## film of tetragonal Ta2Ni (101) on cubic FeS2 (100)
ML-r2SCAN+rVV10 results
remark: this method failed a lab check
separation work: 3.45 J m⁻²

## GaZr3Te (#63), (114) surface
ML-DFT (r2SCAN) results
surface energy γ: 1.41 J m⁻²